Neural-network predictions.

an ML model of a learned potential run on amorphous As25Sb26Mg6Te43 finished: density (d) = 5.62 g/cm3
an ML model of a learned potential run on amorphous Sb61Y39 oxynitride with 17% N finished: density (d) = 5.13 g/cm3
an ML model of a learned potential run on amorphous Se-Ge-Te-Si (29 at.% Ge, 25 at.% Te and 7 at.% Si, balance Se) finished: density (d) = 4.45 g/cm3
an ML model of a learned potential run on amorphous Te-Se-Si-Ge (28 at.% Se, 22 at.% Si and 10 at.% Ge, balance Te) finished: density (d) = 4.08 g/cm3